Machine-learning estimates for real and hypothetical materials (not first-principles results)

Crystal & Space group & Case & Method & Remark & Result \\
\hline
CsCeOs₄Si₂As₂ & P4/mmm & - & ML-r2SCAN & - & formation energy -0.5 eV/atom \\
Na₃P₁₁S₃ & Pmna & Hᵢ center & an ML model of the study of a defect (r²SCAN+rVV10, against HSE06's band edges) & further charges may be stable & defect's formation energy in mid-gap, under the growth that favours it 1.5 eV \\
KCuCrSe₃ & P2₁/m & - & ML-r2SCAN & - & estimated band gap 0.0 eV \\
Zn₀.₃₁₂₅Cd₀.₆₈₇₅Se/In₀.₆₂₅Ga₀.₃₇₅As₀.₇₅Sb₀.₂₅ heterostructure on GaAs₀.₆₂₅Sb₀.₃₇₅(001) & - & - & ML-HSE06 + SOC & this method failed a lab check & hole barrier from the first layer into the second -1.2 eV \\
V3Ni9Mo5Ir21 & P4/mmm & - & ML-r2SCAN & - & plasma frequency 3.7 eV \\
K₃Sr₃PaRuO₁₁ & C2/m & - & ML-r2SCAN & - & electron effective mass 8 m_e \\
a-Te-Sn-Ag (23 at.% Sn and 11 at.% Ag, balance Te) & - & - & ML-r²SCAN+rVV10 & a learned potential made the glass & formation energy 0.0 eV/atom \\
YScGa & I4/mmm & - & ML-r2SCAN & - & shear modulus 42 GPa \\
Sr3Al2TiO8 & P-3m1 & (01-13) surface & ML-r2SCAN & - & ionization potential 5.3 eV \\
In₀.₁₂₅Ga₀.₈₇₅As₀.₁₈₇₅Sb₀.₈₁₂₅/Al₀.₄₃₇₅Ga₀.₅₆₂₅Sb heterostructure on InP(001) & - & - & ML-HSE06 + SOC & this method failed a lab check & electron barrier from the first layer into the second 0.3 eV \\
La₄MgMo₂O₁₂ & P1̄ & (102)-oriented surface, from the bulk band edges & ML-HSE06 & - & ionization potential 5.1 eV \\
In₀.₁₈₇₅Al₀.₇₅Ga₀.₀₆₂₅As₀.₁₈₇₅P₀.₈₁₂₅/GaAs heterostructure on GaSb(001) & - & - & ML-HSE06 + SOC & this method failed a lab check & hole barrier from the first layer into the second -0.6 eV \\
LaW₄Mo₂N₉ & Amm2 & - & ML-r2SCAN & - & bulk modulus 226 GPa \\
amorphous yttrium germanium oxide (Y₀.₇₄Ge₀.₂₆O₁.₆₃) & - & - & ML-HSE06 & a learned potential made the glass & estimated gap with tail states 4.9 eV \\
Nb₄SiTcIr₂₁ & C2/m & (101̄)-oriented surface & ML-r2SCAN & - & surface energy 3.0 J/m2 \\
B₂O₃NH₃ & R3 & - & ML-r²SCAN+rVV10 & - & hole mass 5 m_e \\
TeSO4·H2O & C2/c & - & ML-r2SCAN & - & shear modulus 14 GPa \\
Cs₃AlAs₂ & Ibam & (010)-oriented surface & ML-r²SCAN+rVV10 & - & ionization potential 1.5 eV \\
BaClF5 & P21/m & (001) surface & ML-r2SCAN & - & ionization potential 8.1 eV \\
Mn₁₂Al₂In₃SnGe₃ & C2/m & - & ML-r2SCAN & - & formation energy -0.1 eV/atom \\
TiMnNiAl & F4̄3m & (110)-oriented surface & ML-r²SCAN+rVV10 & - & surface energy 2.9 J/m2 \\
TaCd₂ & Immm & cadmium–tantalum anti-site defect pair, charge: 0 & ML-r2SCAN & - & energy to exchange two nearby atoms 1.4 eV \\
GaTaO4 & P-1 & - & ML-r²SCAN+U & without LO-TO splitting & highest zone-center phonon 902 cm-1 \\
BaLaCuH₄O & Ama2 & - & ML-r2SCAN & - & shear modulus 30 GPa \\
hexagonal Tc (101̄0) on an orthorhombic RuAs₂ (101) substrate, lattice match 2 & - & - & ML-r²SCAN+rVV10 & this method failed a lab check & work of separation 3.9 J/m² \\
cubic KZnF₃ (100) deposited on cubic BAs (110) & - & - & ML-r²SCAN+rVV10 with HSE06 band edges & - & valence offset (film less substrate) -2.7 eV \\
CuGeSbO5 & C2/c & at 300 K & ML-r2SCAN & - & isotopically pure lattice thermal conductivity 4 W/(m K) \\
Ru(0001) on NbN(001) (rock salt structure) & - & - & ML-r²SCAN+rVV10 & this method failed a lab check & work of separation 3.4 J/m² \\
Al4Bi2O9 & P1 & - & ML-r2SCAN & - & static dielectric constant 15 \\
GaAs0.5625Sb0.4375/In0.25Al0.75Sb on InP(001) & - & - & ML-HSE06 + SOC & this method failed a lab check & hole barrier from the first layer into the second -0.2 eV \\
C₁₂H₁₇ClO₃ & P1̄ & (011̄)-oriented surface, from the bulk band edges & ML-HSE06 & - & ionization potential 6.1 eV \\
YF₃ (010)–CuZn (110) interface & - & - & ML-r²SCAN+rVV10 & this method failed a lab check & work of separation 0.3 J/m² \\